amorphous Mo72Lu28 oxide by ML-r²SCAN with HSE06's shift (remark: a learned potential made the glass; this method failed a lab check) → estimated Tauc gap 4.10 eV
HgCoZn2Ti8(0001) (P-3m1) by ML-r²SCAN → surface energy 1.80 J/m2
ordered Cs0.5Na0.5BBr4 (P-3) by ML-r²SCAN+rVV10 → mean electron effective mass 0.96 m_e
Ni9CaO10(120) (P-1) by ML-r²SCAN+U → ionization energy 4.61 eV
Al4Pt5Zr (P4/mmm) by ML-r²SCAN → shear modulus 81 GPa
HfY4La5Ge3P6(105) (I4/mmm) by ML-r²SCAN → work function 3.23 eV
Ga3As2P (Cmc21), beryllium interstitial by an ML model of the study of a defect (r²SCAN, against HSE06's band edges) (remark: further charges may be stable) → defect's formation energy in mid-gap, under the growth that favours it 2.49 eV
a-SiO2/(Ba,Rb)Ox/a-HfO2 (Ba:Rb = 75:25 in the interlayer) by ML-r²SCAN (remark: a learned potential made the glass; this method failed a lab check; the HfO2 is largely crystalline) → threshold shift -1.555 V
β-Ga1.5In0.5O3/β-Al0.75In0.5Ga0.75O3 heterojunction, pseudomorphic on β-Ga2O3(010) by an ML model of a dielectric-dependent hybrid+SOC (remark: this method failed a lab check) → hole barrier from the first layer into the second 0.00 eV
HfB12(110)/La2Hf2O7(110) interface by ML-r²SCAN+rVV10 with HSE06 band edges (remark: this method failed a lab check) → electron barrier 2.01 eV
Fm-3m K2Se(110) on P63mc InN(11-20), fit 3 by ML-r²SCAN+rVV10 with HSE06 band edges → valence offset (film less substrate) -0.34 eV
SrMg(100)/Sb2Te3(0001) junction by ML-r²SCAN+rVV10 (remark: this method failed a lab check) → work of separation 1.60 J/m²